Machine-learning estimates, not calculations

At the surrogate r2SCAN+rVV10 level, P4/nmm HfSiS(001) on C2/c SrSiO3(11-1) (remark: this method failed a lab check: work of separation) shows an interface separation energy of 0.76 J m⁻². At the surrogate r2SCAN+rVV10 level, the Cu(111)/Sr3P4(010) interface (remark: this method failed a lab check: work of separation) shows an interface separation energy of 1.36 J m⁻². According to surrogate r2SCAN+rVV10, the ScAs(100)/Ni2Si(001) interface has an interface separation energy of 2.05 J m⁻². According to surrogate r2SCAN+rVV10, the Zr(10-11)/ThO2(110) interface (remark: this method failed a lab check: work of separation) has an interface separation energy of 1.64 J m⁻². According to surrogate r2SCAN+rVV10, Ta(110) deposited on Li3PO4(010) (remark: this method failed a lab check: a work of adhesion's change between two substrates) has a work of interfacial separation per unit area of 0.77 J m⁻². According to surrogate r2SCAN+rVV10, the RuAl(100)/CaCN2(11-20) interface (remark: this method failed a lab check: work of separation) has an interface separation energy of 1.55 J m⁻². At the surrogate r2SCAN+rVV10 level, the Mg(0001)/MnIr(112) interface shows an interface separation energy of 2.97 J m⁻². According to surrogate r2SCAN+rVV10, Ir(111) on Ti-ended TiB2(0001) (aluminium diboride structure) (remark: this method has passed no lab check, and failed one on pairs that react) has a work of interfacial separation per unit area of 6.51 J m⁻².